Surrogate-model predictions for possibly hypothetical materials (not first-principles results):

Task: estimate the ML-r2SCAN+rVV10 result for the NaNO3(10-14) [R-3c]/TmN(100) [Fm-3m] interface (remark: this method failed a lab check).
Answer: work of separation W_sep 0.57 J/m2

Q: What does ML-DD-RSH-CAM give for a P vacancy in orthorhombic LaMg2PN4 in Pmn21, No. 31 (remark: further charges may be stable)?
A: The trap level E_t − E_v (−1/0) is 2.75 eV.

Q: What does ML-HSE06 on a learned potential's paths give for Cr migration by the interstitial mechanism in CuAlCr4Se8 in F-43m (charge: 1, path: the easiest)?
A: The migration barrier is 0.96 eV.

Task: estimate the ML-DFT-r2SCAN result for amorphous titanium lanthanum potassium oxide (La/(Ti+La+K) = 0.12, K/(Ti+La+K) = 0.1) (remark: a learned potential made the glass).
Answer: dielectric constant κ (static) 26.9